Rough figures, taken from calculations and perturbed at random

approximate HSE06 run on 4H-SiC, nearest-neighbor pair of a C_i interstitial and silicon on the carbon site (remark: Si_C–C_i(+4) has rearranged away from the named sites; Si_C–C_i(+4) may not be converged) finished: complex binding energy with E_F at the valence band's top = 5.71 eV
approximate HSE06 run on α-Al2O3 in R-3c, single O interstitial and one C atom in place of a host Al atom on neighbouring sites (remark: some electrons of C_Al–O_i(-5) may be the host's own; C_Al–O_i(-5) may not be converged; the host may rearrange around C_Al(-3)) finished: energy gain upon C_Al(-3) + O_i(-2) → C_Al–O_i(-5) = -0.31 eV